Estimates, from a fitted model

# ML-estimated dielectric constant; ML-estimated melting point [K]; ML-estimated bulk modulus B [GPa]; ML-estimated fundamental band gap [electron volts]
Nb₃Tb₃V₄Ti₃O₂₈, 18.4, 1700, 120, 2.74
holmium tin niobium sulfide (HoSnNbS₆), 19.4, 1300, 50, 1.27
Cs₉EuAgSb₇O₂₁, 10.0, 1100, 40, 2.14
iron manganese oxide (FeMnO₃), 18.9, 1700, 180, 1.51
SeF₄, 7.0, 250, 11, 5.94
silver iron fluoride (AgFeF₃), 9.3, 1100, 80, 3.75
KSIn₀.₈Al₀.₂O, 8.8, 1200, 41, 3.13
Tb₆Zn₂GeO₁₃, 13.8, 2100, 140, 4.71
calcium magnesium niobium selenide (Ca₃MgNb₂Se₉), 20.1, 1400, 47, 1.31
O₅RbSTb, 8.6, 1400, 54, 6.31
Na1.16In1.003Ga0.177Sb0.66O4, 11.8, 1600, 110, 3.59
Al₀.₈B₀.₂N, 9.7, 2100, 220, 5.91
LaSmO3 (Pnma), 28.3, 2500, 140, 5.22
sodium nickel hydride (NaNiH₃), 14.4, 810, 61, 1.53
Be₄B₆SeO₁₂, 5.9, 1500, 170, 7.35
Ba₁.₉₂Nd₀.₀₄Ce₀.₀₄Sr₀.₂₅Ca₀.₇₅Ge₂S₇ (P4̄2₁m, No. 113), 10.4, 1300, 41, 2.99